Properties predicted by machine learning for known or invented materials (not calculations)

At the ML-r2SCAN meta-GGA level, ScTi3Zn2Ge3Sb4 (P4mm) shows a cohesive energy of 3.7 eV/atom.
According to ML-r2SCAN meta-GGA, MgAg14Ge3SbP12 (Amm2) has a cohesive energy of 3.1 eV/atom.
At the ML-r2SCAN+rVV10 level, C18H13BrO (C2/c) shows a cohesive energy of 5.3 eV/atom.
At the ML-r2SCAN meta-GGA level, Rb2CaThO4 (P2/m) shows a cohesive energy of 5.4 eV/atom.
At the ML-r2SCAN meta-GGA level, Al5Hg2 (Ibam) shows a cohesive energy of 2.5 eV/atom.
At the ML-r2SCAN+rVV10 level, O2H10GaN (Imma) shows a cohesive energy of 3.2 eV/atom.
At the ML-r2SCAN+rVV10 level, B12H14O2Se (P21) shows a cohesive energy of 4.5 eV/atom.
According to ML-r2SCAN+rVV10, Ho6Mg2Pt3Au9 (Amm2) has a cohesive energy of 5.1 eV/atom.
At the ML-r2SCAN meta-GGA level, Hg5Te4S (R3m) shows a cohesive energy of 1.7 eV/atom.
At the ML-r2SCAN+rVV10 level, Pd5Sb (R-3m) shows a cohesive energy of 4.4 eV/atom.
At the ML-r2SCAN+rVV10 level, YHI2 (R3m) shows a cohesive energy of 3.8 eV/atom.
At the ML-r2SCAN meta-GGA level, Zr4TiGa3 (I4/mcm) shows a cohesive energy of 5.1 eV/atom.
At the ML-r2SCAN+rVV10 level, C11H13N5 (P-1) shows a cohesive energy of 4.8 eV/atom.
According to ML-r2SCAN meta-GGA, La3P2O (Immm) has a cohesive energy of 5.8 eV/atom.
At the ML-r2SCAN meta-GGA level, V3Co4Be7Ge (I-4) shows a cohesive energy of 4.4 eV/atom.
At the ML-r2SCAN meta-GGA level, Co3SiSn5 (C2/m) shows a cohesive energy of 3.9 eV/atom.
At the ML-r2SCAN+rVV10 level, SbCl3F2 (I4) shows a cohesive energy of 3.0 eV/atom.
According to ML-r2SCAN meta-GGA, Rb3YBiRhO6 (C2/m) has a cohesive energy of 4.4 eV/atom.
At the ML-r2SCAN meta-GGA level, LuYAlSbO7 (C2/c) shows a cohesive energy of 6.2 eV/atom.
At the ML-r2SCAN meta-GGA level, La9ScIn2 (P4/mmm) shows a cohesive energy of 3.9 eV/atom.
According to ML-r2SCAN meta-GGA, LaHf6Ga4CoAu4 (Cm) has a cohesive energy of 5.1 eV/atom.
At the ML-r2SCAN+rVV10 level, CaCdI2Br2 (C2/m) shows a cohesive energy of 3.0 eV/atom.
At the ML-r2SCAN+rVV10 level, In3BS6 (P21/m) shows a cohesive energy of 3.9 eV/atom.
At the ML-r2SCAN meta-GGA level, Be5Zn3Te8 (Imm2) shows a cohesive energy of 3.1 eV/atom.